Approximate values: calculated results with some random noise added.

For the E(solute at interface) − E(solute in bulk In0.25Ga0.75As) of Sb in place of As at the interface of In0.25Ga0.75As on GaAs(001) (1.56×10¹⁴ per cm²), approximate HSE06 hybrid DFT yields about -0.09 eV.
Here the E(solute at interface) − E(solute in bulk Al0.25Ga0.75N) for Si substituting for Al or Ga at the Al0.25Ga0.75N/GaN(0001) interface (areal density 2.85 × 10¹⁴ cm⁻²) is given by approximate HSE06 hybrid DFT as -0.03 eV.
Applied to C in place of As at the interface of In0.25Ga0.75As on GaAs(001) (0.78×10¹⁴ per cm²), approximate r2SCAN meta-GGA gives the E(solute at interface) − E(solute in bulk In0.25Ga0.75As) as about 0.01 eV.
For bismuth substituted for germanium or silicon at the interface of Si0.5Ge0.5 grown on Si(001) (areal density 0.84 × 10¹⁴ cm⁻²) (remark: the alloy is an ordered stand-in), the E(solute at interface) − E(solute in bulk Si0.5Ge0.5) expected from approximate r2SCAN meta-GGA is -0.11 eV.
Within approximate r2SCAN meta-GGA, the energy of segregation from the silicon interior to the interface for thallium substituted for germanium or silicon at the interface of Si0.5Ge0.5 grown on Si(111) (areal density 1.95 × 10¹⁴ cm⁻²) (remark: the alloy is an ordered stand-in) comes to -0.2 eV.
What does approximate HSE06 hybrid DFT give for the E(solute at interface) − E(solute in bulk GaAs) of the In0.5Ga0.5P/GaAs(001) heterojunction with an interfacial H interstitial (areal density 1.56 × 10¹⁴ cm⁻²)? -0.24 eV.
Approximate r2SCAN meta-GGA puts the E(solute at interface) − E(solute in bulk Si0.25Ge0.75) for Ge on (001)-oriented Si0.25Ge0.75 with C occupying Ge or Si lattice sites at the interface (areal density 1.59 × 10¹⁴ cm⁻²) (remark: the alloy is an ordered stand-in) at -0.1 eV.
Approximate HSE06 hybrid DFT | H as an interstitial at the interface of GaP on Si(001) (1.69×10¹⁴ per cm²) | E(solute at interface) − E(solute in bulk GaP) | about -0.29 eV
Note that the approximate HSE06 hybrid DFT energy of segregation from the germanium interior to the interface for substitutional Zn on Ge or Si sites at the Ge/Si(110) interface (areal density 1.59 × 10¹⁴ cm⁻²) is about 0.1 eV.
Q: What is the approximate r2SCAN meta-GGA E(solute at interface) − E(solute in bulk In0.5Ga0.5As) for N in place of As or P at the interface of In0.5Ga0.5As on InP(001) (0.72×10¹⁴ per cm²)? A: -0.09 eV.
If you need the E(solute at interface) − E(solute in bulk GaAs) for Ge substituting for Al or Ga at the Al0.5Ga0.5As/GaAs(001) interface (areal density 1.56 × 10¹⁴ cm⁻²), approximate r2SCAN meta-GGA gives -0.06 eV.
Checked the approximate HSE06 hybrid DFT energy of segregation from the germanium interior to the interface for substitutional N on Ge or Si sites at the Ge/Si(001) interface (areal density 1.69 × 10¹⁴ cm⁻²) (remark: another sort of site lies lower) and got about -0.47 eV.
The approximate r2SCAN meta-GGA data give the E(solute at interface) − E(solute in bulk Si0.75Ge0.25) for the Si-on-Si0.75Ge0.25(001) heterojunction with Ga incorporated on an interfacial Ge or Si lattice site (areal density 0.83 × 10¹⁴ cm⁻²) (remark: the alloy is an ordered stand-in) as 0.1 eV.
Entry for substitutional Te on the As site at the AlAs/GaAs(001) interface (areal density 1.56 × 10¹⁴ cm⁻²): approximate r2SCAN meta-GGA E(solute at interface) − E(solute in bulk GaAs) = about 0.07 eV.
Question: For Cu as an interstitial at the interface of Si0.75Ge0.25 on Si(110) (0.6×10¹⁴ per cm²) (remark: the alloy is an ordered stand-in), what is the E(solute at interface) − E(solute in bulk Si0.75Ge0.25) in approximate r2SCAN meta-GGA? Answer: about -0.1 eV.
With the approximate r2SCAN meta-GGA functional, the E(solute at interface) − E(solute in bulk InP) for Fe substituting for Ga or In at the In0.5Ga0.5As/InP(001) interface (areal density 1.43 × 10¹⁴ cm⁻²) works out to -0.02 eV.
Method: approximate HSE06 hybrid DFT; property: E(solute at interface) − E(solute in bulk In0.25Ga0.75As); structure: S in place of As at the interface of In0.25Ga0.75As on GaAs(001) (1.56×10¹⁴ per cm²); value: 0.08 eV.
Here the E(solute at interface) − E(solute in bulk GaAs) for Sc substituting for Al or Ga at the Al0.5Ga0.5As/GaAs(001) interface (areal density 0.78 × 10¹⁴ cm⁻²) is given by approximate r2SCAN meta-GGA as -0.15 eV.
